formula	functional	density (d) [g/cc]
amorphous GeSbSe (atomic ratio Ge:Sb:Se = 4:11:85)	an ML model of a learned potential	4.42
amorphous Sc70Si25Ti5 oxide	an ML model of a learned potential	3.45
amorphous Sb29Ge19S52	an ML model of a learned potential	3.89
amorphous Mg52Si43Ti5 oxide	an ML model of a learned potential	2.70